Estimated by a model fitted to DFT

α-Al2O3 in R-3c, No. 167, defect pair of Ca replacing Al and Li replacing Al (Ca_Al–Li_Al) by ML-predicted DFT-HSE06 → pair binding energy (positive means attraction) for Ca_Al′ + Li_Al^{×} -> (Ca_Al–Li_Al)′ 1.06 eV
polar orthorhombic HfO2 in Pca21, No. 29, defect pair of Mo replacing Hf and Zr replacing Hf (Mo_Hf–Zr_Hf) by estimated DFT-HSE06 → pair binding energy (positive means attraction) for Mo_Hf^{••} + Zr_Hf^{×} -> (Mo_Hf–Zr_Hf)^{••} 0 eV
molybdenite (MoS2) in P63/mmc, No. 194, defect pair of Ta replacing Mo and Y replacing Mo (Ta_Mo–Y_Mo) by estimated DFT-HSE06 → pair binding energy (positive means attraction) for Ta_Mo′ + Y_Mo′ + h⁺ -> (Ta_Mo–Y_Mo)′ -0.06 eV
GaN, defect pair of B replacing Ga and Sr replacing Ga (B_Ga–Sr_Ga) by ML-predicted DFT-HSE06 → pair binding energy (positive means attraction) for p-type limit, EF = Ev 1.03 eV
c-BN, defect pair of Ga replacing N and Y replacing B (Ga_N–Y_B) by ML-DFT-HSE06 → pair binding energy (positive means attraction) for Ga_N′′ + Y_B^{×} -> (Ga_N–Y_B)′′ 0.69 eV
InP, defect pair of As replacing P and B replacing In (As_P–B_In) by ML-DFT-HSE06 → pair binding energy (positive means attraction) for As_P^{×} + B_In^{×} -> (As_P–B_In)^{×} 0.16 eV
c-In2O3, defect pair of F replacing O and Te replacing O (F_O–Te_O) by ML-estimated DFT-HSE06 → pair binding energy (positive means attraction) for F_O^{•} + Te_O^{••} -> (F_O–Te_O)^{•••} -0.31 eV
AlN, defect pair of Ge replacing Al and Mo replacing Al (Ge_Al–Mo_Al) by ML-estimated DFT-HSE06 → pair binding energy (positive means attraction) for Ge_Al^{•} + Mo_Al^{•••} -> (Ge_Al–Mo_Al)^{••••} -1.73 eV
diamond (C), defect pair of a substitutional B impurity and a substitutional Ga impurity (B_C–Ga_C) by ML-predicted DFT-HSE06 → pair binding energy (positive means attraction) for B_C′ + Ga_C′ -> (B_C–Ga_C)′′ -2.74 eV
HfZrO4 in Pc, No. 7, defect pair of Sc replacing Hf and an interstitial F atom (Sc_Hf–F_i), compositionally ordered alloy by ML-estimated DFT-HSE06 → pair binding energy (positive means attraction) for neutral pair from neutral constituents 0.97 eV
MgO, defect pair of Cu replacing Mg and an interstitial F atom (Cu_Mg–F_i) by ML-estimated DFT-HSE06 → pair binding energy (positive means attraction) for EF = Ev + Eg/2 0.35 eV
Si, defect pair of an interstitial N atom and an interstitial vanadium atom by ML-estimated DFT-HSE06 → pair binding energy (positive means attraction) for N_i^{×} + vanadium_i^{•} -> (N_i–vanadium_i)^{•} 2.13 eV
Ge, defect pair of a substitutional Mg impurity and an interstitial Be atom (Mg_Ge–Be_i) by surrogate DFT-HSE06 → pair binding energy (positive means attraction) for Mg_Ge′′ + Be_i^{••} -> (Mg_Ge–Be_i)^{×} 1.61 eV
zincblende SiGe, defect pair of B replacing Ge and S replacing Si (B_Ge–S_Si), compositionally ordered alloy by ML-predicted DFT-HSE06 → pair binding energy (positive means attraction) for B_Ge′ + S_Si^{••} -> (B_Ge–S_Si)^{•} 0.62 eV
hexagonal La2O3 in P-3m1, interstitial Cr next to interstitial H by ML-DFT-HSE06 → pair binding energy (positive means attraction) for Cr_i^{•} + H_i^{•} -> (Cr_i–H_i)^{••} 0.07 eV
beta-Si3N4 in P63/m, No. 176, defect pair of Ti replacing Si and Ti replacing Si (Ti_Si–Ti_Si) by ML-DFT-HSE06 → pair binding energy (positive means attraction) for p-type limit, EF = Ev 0.09 eV
rhombohedral LaAlO3 in R-3c, Be on Al's site next to a vacancy of O by surrogate DFT-HSE06 → pair binding energy (positive means attraction) for Be_Al^{×} + Va_O^{••} -> (Be_Al–Va_O)^{••} 0.79 eV
InGaZnO4 in P2/m, No. 10, defect pair of Al replacing Ga and Be replacing Zn (Al_Ga–Be_Zn), compositionally ordered alloy by estimated DFT-HSE06 → pair binding energy (positive means attraction) for Al_Ga^{×} + Be_Zn^{×} -> (Al_Ga–Be_Zn)^{×} -0.01 eV
CuAu-I ordered InGaAs2, defect pair of Ag replacing In and an interstitial Cl atom (Ag_In–Cl_i), compositionally ordered alloy by ML-DFT-HSE06 → pair binding energy (positive means attraction) for Ag_In′′ + Cl_i^{•} -> (Ag_In–Cl_i)′ 0.94 eV
GaAs, defect pair of Ag replacing Ga and Zn replacing Ga (Ag_Ga–Zn_Ga) by estimated DFT-HSE06 → pair binding energy (positive means attraction) for Ag_Ga′ + Zn_Ga′ -> (Ag_Ga–Zn_Ga)′′ -0.18 eV
alpha-quartz SiO2, defect pair of a vacant Si site and an interstitial N atom (Va_Si–N_i) by surrogate DFT-HSE06 → pair binding energy (positive means attraction) for Va_Si′′′′ + N_i′ -> (Va_Si–N_i)′′′′′ -1.51 eV
ZnO, defect pair of La replacing Zn and a vacant Zn site (La_Zn–Va_Zn) by ML-DFT-HSE06 → pair binding energy (positive means attraction) for EF = Ev + Eg/2 1.47 eV
α-quartz GeO2, defect pair of Ca replacing Ge and Fe replacing Ge (Ca_Ge–Fe_Ge) by estimated DFT-HSE06 → pair binding energy (positive means attraction) for Ca_Ge′′ + Fe_Ge′ -> (Ca_Ge–Fe_Ge)′′′ -1.27 eV
antiferrodistortive SrTiO3, defect pair of Al replacing Sr and La replacing Ti (Al_Sr–La_Ti) by surrogate DFT-HSE06 → pair binding energy (positive means attraction) for Al_Sr^{•} + La_Ti′ -> (Al_Sr–La_Ti)^{×} 0.37 eV